Machine-learning estimates, not calculations

At the ML-estimated r2SCAN+rVV10 level, the cubic TaN (100)/Ta3Al2C (100) interface shows a work per unit area to separate the interface into two free surfaces of 4.16 J m-2.

According to ML-estimated r2SCAN+rVV10, the BiInO3 (110)/Ag2BaS2 (10-11) interface has a work per unit area to separate the interface into two free surfaces of 0.73 J m-2.

According to ML-estimated r2SCAN+rVV10, the Ho (0001)/NdMg2 (111) interface has a work per unit area to separate the interface into two free surfaces of 2.41 J m-2.

According to ML-estimated r2SCAN+rVV10, the orthorhombic perovskite-structured YAlO3 (100)–Pb (111) interface (remark: this method failed a lab check: a work of adhesion's change between two substrates) has a reversible work per unit area to separate the interface into two free surfaces of 0.6 J m-2.

At the ML-estimated r2SCAN+rVV10 level, the Ti-ended 211 MAX-structured Ti2GaC (0001)–La (001) interface (remark: this method has passed no lab check, and failed one on pairs that react) shows a reversible work per unit area to separate the interface into two free surfaces of 2.58 J m-2.

At the ML-estimated r2SCAN+rVV10 level, P63/mmc Sr(10-10) on Fm-3m Cu(100) shows a work per unit area to separate the interface into two free surfaces of 1.88 J m-2.

According to ML-estimated r2SCAN+rVV10, Al(111) on IrO2(110) (rutile structure) (remark: this method has passed no lab check, and failed one on pairs that react) has a reversible work per unit area to separate the interface into two free surfaces of 3.52 J m-2.

At the ML-estimated r2SCAN+rVV10 level, the ZrW2 (110)/Au (111) interface shows a work per unit area to separate the interface into two free surfaces of 4.19 J m-2.

At the ML-estimated r2SCAN+rVV10 level, the Mo2N (100)/tetragonal BaTiO3 (210) interface (remark: this method failed a lab check: work of separation) shows a work per unit area to separate the interface into two free surfaces of 1.97 J m-2.

According to ML-estimated r2SCAN+rVV10, I-42d MgSiAs2(101) on F-43m InAs(100) has a work per unit area to separate the interface into two free surfaces of 1.18 J m-2.

According to ML-estimated r2SCAN+rVV10, the Na (100)/Pb (111) interface has a work per unit area to separate the interface into two free surfaces of 0.72 J m-2.

At the ML-estimated r2SCAN+rVV10 level, I4/m Ta4N5(001) on Fm-3m Co(100) shows a work per unit area to separate the interface into two free surfaces of 2.66 J m-2.

At the ML-estimated r2SCAN+rVV10 level, Fm-3m Al(100) on P63/mcm Y5Ge3(10-10) shows a work per unit area to separate the interface into two free surfaces of 2.23 J m-2.

At the ML-estimated r2SCAN+rVV10 level, the Cr (100)/Ba3TiS5 (001) interface (remark: this method failed a lab check: work of separation) shows a work per unit area to separate the interface into two free surfaces of 0.89 J m-2.

At the ML-estimated r2SCAN+rVV10 level, Cmcm BaPd(111) on Fm-3m Ca(100) shows a work per unit area to separate the interface into two free surfaces of 1.21 J m-2.

At the ML-estimated r2SCAN+rVV10 level, the TiRu (110)/TaN (11-20) [P-62m] interface shows a work per unit area to separate the interface into two free surfaces of 3.92 J m-2.